Ca2Nb2RuO8 (space group C2/c)
functional: ML-r2SCAN+U
bulk modulus: 131 GPa

ordered InMo0.5W0.5O4 (space group Cmmm)
functional: ML-DFT-r2SCAN
bulk modulus: 209 GPa

YbIr2 (space group Fd-3m)
functional: ML-DFT-r2SCAN
bulk modulus: 205 GPa

Fe4PdRh2Se10 (space group P63mc)
functional: ML-DFT-r2SCAN
bulk modulus: 72 GPa